Values estimated by a neural network for possibly hypothetical materials (not simulated directly).

crystal; symmetry; functional; density [g/cm³]
Cr24ZrGe5O48; P2/m, No. 10; ML-r²SCANh; 5.25